Properties predicted by machine learning for known or invented materials (not calculations)

compound  symmetry  method  inverse volume compressibility [GPa]
La2Rh4Ge3As  P-4m2, no. 115  ML-DFT-r2SCAN  140